Machine-learning estimates, not calculations

{"formula": "β-Ga2O3", "sg": "C2/m", "case": "Ti_Ga-H_i pair", "xc": "ML-HSE06", "remark": "shallow levels aren't counted", "energy of the +2/+1 transition above the valence band top [eV]": 3.12}
{"formula": "zinc-blende InP", "case": "Re substituting for In in the first coordination shell of Fe at an interstitial site", "xc": "ML-HSE06", "binding energy (positive if they attract) (Re_In(+1) + Fe_i(0) → Re_In–Fe_i(+1)) [eV]": 0.39}